Formula  Symmetry  Theory  Remark  Result
monoclinic BaSb2Se4  Cc  ML-r²SCAN+rVV10  -  mh 1.31 m0
AlSb(110)/SrZn2P2(10-11) junction, fit 2  -  ML-r²SCAN+rVV10 with HSE06 band edges  -  VBO (film − the substrate) -0.08 eV
Ge0.46Te0.31Se0.18Zn0.05 glass  -  ML-r²SCAN+rVV10  a learned potential made the glass  formation energy -0.03 eV per atom
rhombohedral LaHClBr  R3m  ML-HSE06 hybrid DFT  -  predicted band gap Eg 5.21 eV